At the ML-r2SCAN meta-GGA level, monoclinic Ni24BC7 [C2] shows a vibrational zero-point energy of 54.6 meV per atom.
At the ML-r2SCAN meta-GGA level, trigonal BaK2SnS4 [P3121] shows a vibrational zero-point energy of 29.1 meV per atom.
At the ML-r2SCAN meta-GGA level, trigonal Dy2O2(CN2) [P-3m1] shows a vibrational zero-point energy of 85 meV per atom.
According to ML-r2SCAN meta-GGA, Ho2Pt2Ga [C2/c] has a vibrational zero-point energy of 20.3 meV per atom.
According to ML-r2SCAN+rVV10, tetragonal SrCdSiS4 [I-4] has a vibrational zero-point energy of 41.2 meV per atom.
According to ML-r2SCAN+U, triclinic CuMn2(AsO4)3 [P-1] has a vibrational zero-point energy of 76 meV per atom.
According to ML-r2SCAN meta-GGA, Sr2GeRuO6 [P212121] has a vibrational zero-point energy of 61.3 meV per atom.
According to ML-r2SCAN+rVV10, monoclinic Re3TcH16N4O16 [P21] has a vibrational zero-point energy of 176 meV per atom.
According to ML-r2SCAN meta-GGA, orthorhombic bismuth tantalate [Pnc2] has a vibrational zero-point energy of 59.6 meV per atom.
According to ML-r2SCAN meta-GGA, RbAuO2 [Cmcm] has a vibrational zero-point energy of 50.3 meV per atom.
According to ML-r2SCAN meta-GGA, monoclinic Zn3P14 [P21/c] has a vibrational zero-point energy of 50.8 meV per atom.
At the ML-r2SCAN meta-GGA level, orthorhombic GdIO3 [Pnma] shows a vibrational zero-point energy of 53.6 meV per atom.
At the ML-r2SCAN meta-GGA level, triclinic SnAg2VSeS3 [P1] shows a vibrational zero-point energy of 31.2 meV per atom.
According to ML-r2SCAN meta-GGA, tetragonal CaBeSi2As4 [I-4] has a vibrational zero-point energy of 43.7 meV per atom.
According to ML-r2SCAN+U, tetragonal Ho4Te3IrO12 [I4/mmm] has a vibrational zero-point energy of 57.9 meV per atom.
According to ML-r2SCAN meta-GGA, triclinic C4H7NO6P2S2 [P-1] has a vibrational zero-point energy of 174 meV per atom.
At the ML-r2SCAN meta-GGA level, monoclinic V2MnSnS4 [Pc] shows a vibrational zero-point energy of 38.5 meV per atom.
At the ML-r2SCAN meta-GGA level, monoclinic BiCuS3 [P21/c] shows a vibrational zero-point energy of 34.6 meV per atom.
According to ML-r2SCAN+U, orthorhombic barium gallate [Cmc21] has a vibrational zero-point energy of 62.1 meV per atom.
According to ML-r2SCAN meta-GGA, Nb2SiS4F3 [Cm] has a vibrational zero-point energy of 54.0 meV per atom.
At the ML-r2SCAN meta-GGA level, orthorhombic CaBi5O7Br3 [Cmc21] shows a vibrational zero-point energy of 41.6 meV per atom.
At the ML-r2SCAN meta-GGA level, rhombohedral K2PbTeO6 [R3] shows a vibrational zero-point energy of 58.5 meV per atom.
At the ML-r2SCAN+rVV10 level, trigonal TlSb3Cl18 [P-3] shows a vibrational zero-point energy of 31.0 meV per atom.
According to ML-r2SCAN meta-GGA, cubic BiRhS [P213] has a vibrational zero-point energy of 35.1 meV per atom.